Surrogate-model predictions

Calculations on Ptᵢ diffusion in CdTe [F4̄3m] (zinc-blende, doubly positive) with ML-predicted HSE06 hybrid DFT yield a migration barrier of 0.83 eV.
Calculations on Gaᵢ diffusion in ZnTe [F4̄3m] (zinc-blende, triply positive) with ML-r2SCAN meta-GGA yield a migration barrier of 0.97 eV.
Calculations on Biᵢ diffusion in Y₂O₃ [Ia3̄] (bixbyite, singly negative) with ML-estimated r2SCAN meta-GGA yield a migration barrier of 1.17 eV.
With surrogate r2SCAN meta-GGA, we obtain for Co migration by the interstitial mechanism in ZrO2 [P42/nmc] (tetragonal, charge +1) a migration barrier of 1.93 eV.
Calculations on Tiᵢ diffusion in HfO₂ [Pca2₁] (polar orthorhombic, singly positive) with estimated r2SCAN meta-GGA yield a migration barrier of 2.71 eV.
With ML-r2SCAN meta-GGA, we obtain for the I–vacancy pair moving on the Ni sublattice in NiSi [Pnma] (orthorhombic) a migration barrier of 2.52 eV.
Calculations on the W–vacancy pair moving on the Al sublattice in Al₂O₃ [R3̄c] (corundum, net charge 0) with surrogate HSE06 hybrid DFT yield a migration barrier of 2.93 eV.
With estimated r2SCAN meta-GGA, we obtain for Crᵢ diffusion in ordered Si₀.₅Ge₀.₅ [F4̄3m] (ordered zinc-blende, singly negative) a migration barrier of 0.73 eV.
With ML-predicted r2SCAN meta-GGA, we obtain for Ruᵢ diffusion in YOF [R3̄m] (rhombohedral, doubly positive) a migration barrier of 2.67 eV.
With ML-r2SCAN meta-GGA, we obtain for Zr migration by the vacancy mechanism in SiC [F-43m] (3C, on Si's site, paired with a vacancy of Si, charge +4) a migration barrier of 5.16 eV.
With ML-predicted r2SCAN meta-GGA, we obtain for Kᵢ diffusion in SnO₂ [P4₂/mnm] (rutile, singly positive) a migration barrier of 0.31 eV.
Calculations on Beᵢ diffusion in ZnS [F4̄3m] (zinc-blende, doubly positive) with ML-HSE06 hybrid DFT yield a migration barrier of 0.83 eV.
With ML-r2SCAN meta-GGA, we obtain for the Se–vacancy pair moving on the Ag sublattice in Ag [Fm3̄m] (fcc) a migration barrier of 0.56 eV.
Calculations on Mn migration by the interstitial mechanism in GeO2 [P42/mnm] (rutile, charge +2) with estimated r2SCAN meta-GGA yield a migration barrier of 0.5 eV.
Calculations on I migration by the interstitial mechanism in TiO2 [I41/amd] (anatase, charge -1) with ML-predicted r2SCAN meta-GGA yield a migration barrier of 0.96 eV.
Calculations on Auᵢ diffusion in LiTaO₃ [R3c] (rhombohedral, singly positive) with ML-r2SCAN meta-GGA yield a migration barrier of 1.43 eV.
Calculations on Wᵢ diffusion in Si₂N₂O [Cmc2₁] (orthorhombic, triply positive) with ML-estimated r2SCAN meta-GGA yield a migration barrier of 1.17 eV.
Calculations on Wᵢ diffusion in HfSiO₄ [I4₁/amd] (zircon-type, net charge 0) with ML-estimated HSE06 hybrid DFT yield a migration barrier of 1.29 eV.
Calculations on the I–vacancy pair moving on the Si sublattice in Si [Fd3̄m] (diamond-cubic, singly negative) with ML-predicted r2SCAN meta-GGA yield a migration barrier of 1.89 eV.
With ML-r2SCAN meta-GGA, we obtain for Hfᵢ diffusion in GaP [F4̄3m] (zinc-blende, doubly positive) a migration barrier of 1.58 eV.
Calculations on Feᵢ diffusion in ZnO [P6₃mc] (wurtzite, triply positive) with surrogate r2SCAN meta-GGA yield a migration barrier of 0.86 eV.
With ML-estimated r2SCAN meta-GGA, we obtain for Te migration by the vacancy mechanism in SrTiO3 [I4/mcm] (tetragonal, on O's site, paired with a vacancy of O, charge +2) a migration barrier of 1.46 eV.
Calculations on Feᵢ diffusion in ordered In₀.₅Ga₀.₅As [P4̄m2] (ordered zinc-blende, triply positive) with ML-HSE06 hybrid DFT yield a migration barrier of 0.91 eV.
With surrogate r2SCAN meta-GGA, we obtain for the C–vacancy pair moving on the O sublattice in BeO [P6₃mc] (wurtzite, doubly positive) a migration barrier of 2.68 eV.